| Compound | Method | Remark | Density [g/cm³] |
|---|---|---|---|
| amorphous Sn50Ge27In15Ga8 oxide | ML-r2SCAN+rVV10 | a learned potential made the glass | 5.98 |
| amorphous Si0.64Zr0.23Ca0.08Al0.05O1.2N0.47 | ML-r2SCAN+rVV10 | a learned potential made the glass | 3.34 |
| amorphous (Al2O3)0.575(B2O3)0.311(SiO2)0.113 | ML-r2SCAN+rVV10 | a learned potential made the glass | 2.71 |
| amorphous Fe60Co23Zr17 | ML-r2SCAN meta-GGA | a learned potential made the glass | 7.70 |
| amorphous (SiO2)0.728(MgO)0.246(B2O3)0.026 | ML-r2SCAN+rVV10 | a learned potential made the glass | 2.42 |
| amorphous (Bi2O3)0.575(PbO)0.425 | ML-r2SCAN+rVV10 | a learned potential made the glass | 8.24 |
| amorphous Ag19S81 (at.%) | ML-r2SCAN+rVV10 | a learned potential made the glass | 3.46 |
| amorphous Ge15Te60S17O8 (at.%) | ML-r2SCAN+rVV10 | a learned potential made the glass | 4.91 |
| amorphous Si40Ba32Zr28 oxide | ML-r2SCAN+rVV10 | a learned potential made the glass | 4.31 |
| amorphous Hf50Sb6S44 (at.%) | ML-r2SCAN+rVV10 | a learned potential made the glass | 9.98 |
| amorphous Si52Li28Al15Cr5 oxide | ML-r2SCAN+rVV10 | a learned potential made the glass | 2.50 |
| amorphous Ta66Hf34 oxide | ML-r2SCAN+rVV10 | a learned potential made the glass | 8.16 |